These calculated values have been blurred a little, so none is exact

| Compound | System | Method | Binding energy associated with Sr_Hf(-2) + H_i(+1) → Sr_Hf–H_i(-1) [eV] |
|---|---|---|---|
| monoclinic HfO2 | Sr on Hf's site next to interstitial H | approximate HSE06 | 0.91 |